| Formula | Space group | Functional | Refractive index at long wavelengths |
|---|---|---|---|
| PtRhSbO6 | C2/c | ML-r²SCAN+U shifted to the HSE06 gap | 2.67 |
| Tl3AuS2 | Ibam | ML-r²SCAN shifted to the HSE06 gap | 3.11 |
| F6 Sn1 Zr1 | Fm-3m, No. 225 | ML-r²SCAN shifted to the HSE06 gap | 1.507 |
| Rb4H4SeS | I41/acd | ML-r²SCAN shifted to the HSE06 gap | 1.72 |
| TiMoH₈C₂N₁₀ | R3, No. 146 | ML-r²SCAN+rVV10 shifted to the HSE06 gap | 2.11 |
| KFeGaF6 | C2/c | ML-r²SCAN+U shifted to the HSE06 gap | 1.423 |
| F6 Rb2 Re1 | P-3m1, No. 164 | ML-r²SCAN shifted to the HSE06 gap | 1.540 |
| Ba4As2O | P21/m | ML-r²SCAN+rVV10 shifted to the HSE06 gap | 2.75 |
| Bi1 Co1 O4 Sn1 | P4₁22, No. 91 | ML-r²SCAN+U shifted to the HSE06 gap | 2.27 |
| Bi1 Cs1 Cu2 F8 | I422, No. 97 | ML-r²SCAN shifted to the HSE06 gap | 1.580 |
| Br2 Cs1 F8 Rb1 | I-4, No. 82 | ML-r²SCAN shifted to the HSE06 gap | 1.61 |
| Gd7LuMo12O48 | Cm | ML-r²SCAN shifted to the HSE06 gap | 1.89 |
| Al3 F12 K1 Rb2 | R-3m, No. 166 | ML-r²SCAN shifted to the HSE06 gap | 1.383 |
| BaSrAgBi | F-43m | ML-r²SCAN+rVV10 shifted to the HSE06 gap | 5.20 |
| Ba3 Ga4 Mo2 O18 Sr3 | P-1, No. 2 | ML-r²SCAN shifted to the HSE06 gap | 1.93 |
| H12 I2 O4 Te8 | P2₁/c, No. 14 | ML-r²SCAN+rVV10 shifted to the HSE06 gap | 2.84 |
| MoN2H2 | P63/mmc | ML-r²SCAN+rVV10 shifted to the HSE06 gap | 2.69 |
| Ba16HfZr3As16 | P42/nmc | ML-r²SCAN+rVV10 shifted to the HSE06 gap | 2.88 |
| Ba6(BP4O16)(PO4) | I-4c2 | ML-r²SCAN shifted to the HSE06 gap | 1.64 |
| Ba1 O3 S1 | R-3, No. 148 | ML-r²SCAN shifted to the HSE06 gap | 1.74 |
| C₂₀H₂₂F₆Te₂Sb | P-1, No. 2 | ML-r²SCAN+rVV10 shifted to the HSE06 gap | 1.98 |
| C₂₁H₁₄FClAs₂ | P-1, No. 2 | ML-r²SCAN+rVV10 shifted to the HSE06 gap | 1.92 |
| In4O3F9 | C2 | ML-r²SCAN+U shifted to the HSE06 gap | 1.64 |
| Gd3 Np2 O18 Rb1 S2 | R-3, No. 148 | ML-r²SCAN shifted to the HSE06 gap | 1.82 |